Rough figures, taken from calculations and perturbed at random.

In approximate r²SCAN, the dopant energy at the interface relative to that in bulk GaAs associated with In in place of Al or Ga at the interface of AlAs on GaAs(001) (1.56×10¹⁴ per cm²) is -0.1 eV.
Based on approximate HSE06, the dopant energy at the interface relative to that in bulk GaN for the chlorine interstitial at the interface between In0.25Ga0.75N and the GaN(0001) substrate (2.85·10¹⁴ at./cm²) is estimated at about -1.17 eV.
Property: dopant segregation energy (interface minus Ge bulk); system: an interfacial Pb_Ge or Pb_Si defect in the Ge/Si(110) heterostructure (1.59·10¹⁴ at./cm²); approximate r²SCAN value: about 0.0 eV.
The dopant segregation energy (interface minus Ge bulk) for Te_Ge or Te_Si at the Si0.5Ge0.5/Ge(001) heterointerface (1.55·10¹⁴ at./cm²) (remark: the alloy is an ordered stand-in), according to approximate HSE06, is -0.20 eV.
In the approximate HSE06 description of the Al-on-Ga substitutional defect at the interface of InAs on (001)-oriented GaSb (1.33·10¹⁴ at./cm²), the dopant energy at the interface relative to that in bulk GaSb is -0.04 eV.
For the dopant segregation energy (interface minus Ge bulk) for Al in place of Ge or Si at the interface of Ge on Si(001) (1.69×10¹⁴ per cm²), the approximate HSE06 value is about 0.16 eV.
Within the approximate r²SCAN approximation, the dopant segregation energy (interface minus Ge bulk) for interstitial lithium at the interface of Si0.5Ge0.5 grown on (001)-oriented germanium (1.55·10¹⁴ at./cm²) (remark: the alloy is an ordered stand-in) takes the value -0.11 eV.
For a substitutional O impurity (As or P site) at the In0.5Ga0.5As/InP(001) interface (1.43·10¹⁴ at./cm²), we find the approximate HSE06 dopant energy at the interface relative to that in bulk In0.5Ga0.5As to be -0.23 eV.
Approximate r²SCAN puts the dopant energy at the interface relative to that in bulk In0.25Ga0.75N for As in place of N at the interface of In0.25Ga0.75N on GaN(0001) (0.71×10¹⁴ per cm²) at about -0.12 eV.
Density functional theory with approximate r²SCAN puts the dopant segregation energy (interface minus Si bulk) for Mg in place of Ge or Si at the interface of Si0.5Ge0.5 on Si(001) (1.69×10¹⁴ per cm²) (remark: the alloy is an ordered stand-in) at -0.46 eV.
